{"compound": "Si(100) covered by ScPt3, with In segregation", "method": "ML-r2SCAN with HSE06 band edges", "remark": "this method failed a lab check", "n-type Schottky barrier height [eV]": 0.56}
{"compound": "Si(111) covered by HfB2, with P segregation", "method": "ML-r2SCAN with HSE06 band edges", "remark": "this method failed a lab check", "n-type Schottky barrier height [eV]": 0.38}
{"compound": "AlGaSb2(110) covered by MgB2", "method": "ML-r2SCAN with HSE06 band edges", "remark": "this method failed a lab check", "n-type Schottky barrier height [eV]": 0.40}
{"compound": "Ga2AsSb(110) covered by ErGa2", "method": "ML-r2SCAN with HSE06 band edges", "remark": "this method failed a lab check; 4f levels left out", "n-type Schottky barrier height [eV]": 0.03}
{"compound": "4H-SiC(0001) covered by Co", "method": "ML-r2SCAN with HSE06 band edges", "remark": "this method failed a lab check", "n-type Schottky barrier height [eV]": 1.61}
{"compound": "c-BN(110) covered by ZrIr2", "method": "ML-r2SCAN with HSE06 band edges", "remark": "this method failed a lab check", "n-type Schottky barrier height [eV]": 2.91}
{"compound": "N-terminated diamond(110) covered by TaNi3", "method": "ML-r2SCAN with HSE06 band edges", "remark": "this method failed a lab check", "n-type Schottky barrier height [eV]": 2.57}
{"compound": "Ni2B on InAlAs2(110)", "method": "ML-r2SCAN with HSE06 band edges", "remark": "this method failed a lab check", "n-type Schottky barrier height [eV]": 0.47}
{"compound": "AuZn on GaN(000-1)", "method": "ML-r2SCAN with HSE06 band edges", "remark": "this method failed a lab check", "n-type Schottky barrier height [eV]": 1.75}
{"compound": "3C-SiC(100) covered by NbRh", "method": "ML-r2SCAN with HSE06 band edges", "remark": "this method failed a lab check", "n-type Schottky barrier height [eV]": 0.64}
{"compound": "ZnO(10-10) covered by VP", "method": "ML-r2SCAN with HSE06 band edges", "remark": "this method failed a lab check", "n-type Schottky barrier height [eV]": -0.05}
{"compound": "SiGe(100) covered by Ir", "method": "ML-r2SCAN with HSE06 band edges", "remark": "this method failed a lab check", "n-type Schottky barrier height [eV]": 0.80}
{"compound": "4H-SiC(000-1) covered by Ga", "method": "ML-r2SCAN with HSE06 band edges", "remark": "this method failed a lab check", "n-type Schottky barrier height [eV]": 2.40}
{"compound": "c-BN(110) covered by PtIn2", "method": "ML-r2SCAN with HSE06 band edges", "remark": "this method failed a lab check", "n-type Schottky barrier height [eV]": 2.22}
{"compound": "ZnSe(110) covered by Sc3FeC4", "method": "ML-r2SCAN with HSE06 band edges", "remark": "this method failed a lab check", "n-type Schottky barrier height [eV]": 0.42}
{"compound": "AlP(001) covered by Cu2Sb", "method": "ML-r2SCAN with HSE06 band edges", "remark": "this method failed a lab check", "n-type Schottky barrier height [eV]": 0.78}